Approximate values: calculated results with some random noise added.

In approximate r2SCAN, the metastable E(1−/2−) - E_VBM associated with magnesium replacing hafnium complexed with yttrium replacing hafnium in baddeleyite-type HfO2 is about 1.06 eV.
With the approximate r2SCAN functional, the metastable E(1+/0) - E_VBM for boron replacing gallium complexed with oxygen replacing arsenic in GaAs works out to 0.98 eV.
In this work, the metastable E(4−/5−) - E_VBM for carbon replacing aluminum complexed with germanium replacing aluminum in corundum (Al2O3) (remark: C_Al–Ge_Al(-4) can rearrange into a lower defect; C_Al–Ge_Al(-4) has rearranged away from the named sites; the host may rearrange around C_Al–Ge_Al(-4); C_Al–Ge_Al(-4) may not be converged) at the approximate HSE06 level is 8.37 eV.
Approximate HSE06 puts the metastable E(1−/2−) - E_VBM for carbon replacing boron complexed with magnesium replacing boron in c-BN at about 5.2 eV.
